- CaSmCuSe3Cl in P4/nmm: ML-r²SCAN vibrational free energy F_vib at T = 100 K 19.2 meV per atom
- strontium iron selenide (SrFe2Se3) in Pm: ML-r2SCAN+rVV10 bulk modulus −V(∂P/∂V) 35 GPa
- ordered Zn0.8Mg0.2Se in I-4, interstitial H atom, in the growth that favours it most: ML-r2SCAN+rVV10 with HSE06 band edges (remark: further charges may be stable) energy of formation for net charge -1 with the electron chemical potential at the VBM 3.88 eV
- YB2(10-10) (P6/mmm)/CdCl2(0001) (R-3m): ML-r2SCAN+rVV10 d_min (film–substrate) 2.34 Å
- Zr4SiC2Te in P-6m2: ML-r²SCAN average imaginary part of the interband relative permittivity (800–2500 nm) 29.1
- BaMnAs2O7 in P21/c: ML-HSE αel 15.6 Å³ per formula unit
- bismuth vanadium oxide (Bi24V2O41) in P222: ML-r²SCAN transverse sound velocity 1.89 km/s
- lanthanum fluoride (LaF3) in P-3c1: ML-GW (G0W0 from r2SCAN) estimated electronic band gap Eg with SOC included 8.92 eV
- VO(AsO4) in P4/n: ML-HSE below-gap reflectance 0.115
- La2Al8Fe8Pd9 intermetallic in R32: ML-r²SCAN interband contribution to ε2 at 2 eV 18.7
- NaLi3I12O32 in I-4: ML-r²SCAN volume 15.1 Å³ per atom
- KSr7Al7Pd7Pt2 in P-1: ML-r²SCAN unscreened Drude ħω_p 2.81 eV